# Neural-network predictions

With ML-r²SCAN and r²SCAN+rVV10, we obtain for RbKZn2Sb2 (space group P-3m1) a high-frequency dielectric constant of 8.6.

With ML-DFT (r2SCAN), we obtain for a-In10Ge58Se32 (at.%) (remark: a learned potential made the glass) a DC dielectric constant of 24.3.

Calculations on orthorhombic SrAl2O4 (space group Pbcn) with ML-r²SCAN+rVV10 yield a predicted electronic band gap of 5.01 eV.

With ML-DFT (r2SCAN), we obtain for trigonal Ni2CuAl3 (space group P-3m1) a predicted electronic band gap of 0.00 eV.